At the ML-r2SCAN+rVV10 level, Cs$_2$GeTe$_4$ (C2/m, #12) (evaluated at temperature T = 300 K) shows a frequency at which the normalised accumulated lattice thermal conductivity reaches 90% of 50.9 1/cm. According to ML-r2SCAN+rVV10, HfTeS$_2$ (P2$_1$/m, #11) (evaluated at temperature T = 300 K) has a frequency at which the normalised accumulated lattice thermal conductivity reaches 90% of 106 1/cm. According to ML-r2SCAN+U, TaFe$_3$O$_8$ (Cm, #8) (evaluated at temperature T = 300 K) has a frequency at which the normalised accumulated lattice thermal conductivity reaches 90% of 200 1/cm. At the ML-r²SCAN level, CaSbF$_5$ (Pbcm, #57) (evaluated at temperature T = 300 K) shows a frequency at which the normalised accumulated lattice thermal conductivity reaches 90% of 333 1/cm. According to ML-r²SCAN, MgSnN$_2$ (I$\bar{4}$2d, #122) (evaluated at temperature T = 300 K) has a frequency at which the normalised accumulated lattice thermal conductivity reaches 90% of 157 1/cm. According to ML-r2SCAN+rVV10, FeAl2Te4 (I-42m) (at 300 K) has a frequency at which the normalised accumulated lattice thermal conductivity reaches 90% of 80 1/cm. At the ML-r²SCAN level, Mg$_2$MoO$_5$ (C2, #5) (evaluated at temperature T = 300 K) shows a frequency at which the normalised accumulated lattice thermal conductivity reaches 90% of 237 1/cm. According to ML-r²SCAN, Ca10MgZnSe12 (Pm) (at 300 K) has a frequency at which the normalised accumulated lattice thermal conductivity reaches 90% of 131 1/cm. At the ML-r2SCAN+rVV10 level, Cu$_2$CdGeS$_4$ (P2/m, #10) (evaluated at temperature T = 300 K) shows a frequency at which the normalised accumulated lattice thermal conductivity reaches 90% of 90 1/cm. At the ML-r2SCAN+rVV10 level, Zr$_2$Zn$_2$Si$_2$Te$_6$Se$_3$O (P$\bar{1}$, #2) (evaluated at temperature T = 300 K) shows a frequency at which the normalised accumulated lattice thermal conductivity reaches 90% of 73.0 1/cm. According to ML-r²SCAN, KLaO$_2$ (R$\bar{3}$m, #166) (evaluated at temperature T = 300 K) has a frequency at which the normalised accumulated lattice thermal conductivity reaches 90% of 177 1/cm. At the ML-r2SCAN+U level, Cd$_3$MnFe$_8$O$_{16}$ (P$\bar{4}$m2, #115) (evaluated at temperature T = 300 K) shows a frequency at which the normalised accumulated lattice thermal conductivity reaches 90% of 167 1/cm. According to ML-r2SCAN+rVV10, Li$_2$MgTeS (P3m1, #156) (evaluated at temperature T = 300 K) has a frequency at which the normalised accumulated lattice thermal conductivity reaches 90% of 113 1/cm. At the ML-r²SCAN level, Nd$_2$Te$_3$O$_{12}$ (P$\bar{3}$m1, #164) (evaluated at temperature T = 300 K) shows a frequency at which the normalised accumulated lattice thermal conductivity reaches 90% of 158 1/cm. At the ML-r2SCAN+U+rVV10 level, Mn$_3$Tl$_3$PtBr$_{13}$ (P1, #1) (evaluated at temperature T = 300 K) shows a frequency at which the normalised accumulated lattice thermal conductivity reaches 90% of 61.8 1/cm. According to ML-r²SCAN, K3BaCu7Se6 (C2/m) (at 300 K) has a frequency at which the normalised accumulated lattice thermal conductivity reaches 90% of 77 1/cm. According to ML-r²SCAN, RbNa$_3$La$_8$Os$_4$O$_{24}$ (C2/m, #12) (evaluated at temperature T = 300 K) has a frequency at which the normalised accumulated lattice thermal conductivity reaches 90% of 120 1/cm. According to ML-r2SCAN+U, Mn3Ga2Fe5Si6O24 (P-4m2) (at 300 K) has a frequency at which the normalised accumulated lattice thermal conductivity reaches 90% of 188 1/cm. At the ML-r²SCAN level, ErVS$_4$ (I4$_1$/amd, #141) (evaluated at temperature T = 300 K) shows a frequency at which the normalised accumulated lattice thermal conductivity reaches 90% of 114 1/cm. At the ML-r2SCAN+U level, Ta$_4$V$_2$O$_9$ (P$\bar{3}$c1, #165) (evaluated at temperature T = 300 K) shows a frequency at which the normalised accumulated lattice thermal conductivity reaches 90% of 125 1/cm. According to ML-r²SCAN, Li10Ga10Te6Se9S5 (P-1) (at 300 K) has a frequency at which the normalised accumulated lattice thermal conductivity reaches 90% of 71.0 1/cm. At the ML-r²SCAN level, InCaW2O8 (P-1) (at 300 K) shows a frequency at which the normalised accumulated lattice thermal conductivity reaches 90% of 231 1/cm. According to ML-r²SCAN, Mn(BH$_4$)$_2$ (I4$_1$/acd, #142) (evaluated at temperature T = 300 K) has a frequency at which the normalised accumulated lattice thermal conductivity reaches 90% of 142 1/cm. At the ML-r²SCAN level, LaSc(AsO$_4$)$_2$ (I$\bar{4}$, #82) (evaluated at temperature T = 300 K) shows a frequency at which the normalised accumulated lattice thermal conductivity reaches 90% of 259 1/cm. At the ML-r²SCAN level, Ni$_3$Hf$_2$ZrO$_9$ (I$\bar{4}$2m, #121) (evaluated at temperature T = 300 K) shows a frequency at which the normalised accumulated lattice thermal conductivity reaches 90% of 199 1/cm. According to ML-r2SCAN+U, LaCoO$_3$ (Pnma, #62) (evaluated at temperature T = 300 K) has a frequency at which the normalised accumulated lattice thermal conductivity reaches 90% of 310 1/cm. At the ML-r²SCAN level, NaVO$_3$ (I4/mmm, #139) (evaluated at temperature T = 300 K) shows a frequency at which the normalised accumulated lattice thermal conductivity reaches 90% of 576 1/cm. According to ML-r2SCAN+U, BaMgCoF6 (P-1) (at 300 K) has a frequency at which the normalised accumulated lattice thermal conductivity reaches 90% of 201 1/cm. At the ML-r2SCAN+rVV10 level, Ba2RaSb2 (P-3m1) (at 300 K) shows a frequency at which the normalised accumulated lattice thermal conductivity reaches 90% of 69.7 1/cm. According to ML-r2SCAN+rVV10, Ca$_5$Mg$_6$Bi$_6$P$_6$ (Pmc2$_1$, #26) (evaluated at temperature T = 300 K) has a frequency at which the normalised accumulated lattice thermal conductivity reaches 90% of 138 1/cm. At the ML-r²SCAN level, La$_7$YO$_{12}$ (P6$_3$/mmc, #194) (evaluated at temperature T = 300 K) shows a frequency at which the normalised accumulated lattice thermal conductivity reaches 90% of 121 1/cm. According to ML-r2SCAN+U, Cu3Ga2VO6 (C2/m) (at 300 K) has a frequency at which the normalised accumulated lattice thermal conductivity reaches 90% of 201 1/cm.